{"formula": "Ti2Pt3Cd3", "sg": "R3m", "xc": "ML-r²SCAN", "E_f [eV atom⁻¹]": -0.61}